Machine-learning estimates, not calculations

Within ML-predicted HSE06, the Re_{Ga}-Be_{Ga} complex in GaN is found to have a binding energy (positive means attraction) for Be_{Ga}′ + Re_{Ga}• -> (Be_{Ga}-Re_{Ga})× of 0.62 eV.
Within estimated HSE06, Fe on Si's site next to Ti on Si's site in 4H-SiC in P63mc is found to have a binding energy (positive means attraction) for Fe_{Si}× + Ti_{Si}× -> (Fe_{Si}-Ti_{Si})× of 0.23 eV.
Within ML-HSE06, Mo on Hf's site next to Y on Hf's site in monoclinic HfO2 in P21/c is found to have a binding energy (positive means attraction) for Mo_{Hf}× + Y_{Hf}′ -> (Mo_{Hf}-Y_{Hf})′ of 0.06 eV.